Machine-learning estimates, not calculations

ML-predicted r²SCAN+rVV10 gives a TaC(100)/Ta2Si(211) stack an ideal work of separation of 2.93 J m-2.
ML-predicted r²SCAN+rVV10 gives Im-3m Nb(100) on Pm-3m YZn(111) an ideal work of separation of 3 J m-2.